Properties predicted by machine learning for known or invented materials

ML-r2SCAN+rVV10 run on SrSb2Se4 (Cmcm) finished: hole mass = 0.35 m_e
ML-r²SCAN run on Zn3CdO4 (P3m1) finished: hole mass = 2.14 m_e
ML-r2SCAN+rVV10 run on Tl2Li3Br5 (P3m1) finished: hole mass = 1.25 m_e
ML-r2SCAN+rVV10 run on Sr4AsO2Cl (I4/mmm) finished: hole mass = 0.61 m_e
ML-r2SCAN+U+rVV10 run on MnKCsCl4 (P21/m) finished: hole mass = 3.3 m_e
ML-r2SCAN+U run on CoIn2GeO6 (R3) finished: hole mass = 6.6 m_e
ML-r2SCAN+rVV10 run on C2H7Zn2Cl3 (P-1) finished: hole mass = 4.8 m_e
ML-r2SCAN+rVV10 run on C40H26Br2 (C2) finished: hole mass = 7.5 m_e
ML-r2SCAN+rVV10 run on PrTlP2S7 (P21/c) finished: hole mass = 2.52 m_e
ML-r2SCAN+U run on Tl2CuAsO4 (P21) finished: hole mass = 3.7 m_e
ML-r2SCAN+rVV10 run on As4O7S (P-1) finished: hole mass = 3.04 m_e
ML-HSE06 with spin-orbit coupling where it matters, averaged at 300 K, over all directions run on Al3PSe3 (C2221), carriers: holes finished: mean hole mass in HSE06 = 0.98 mₑ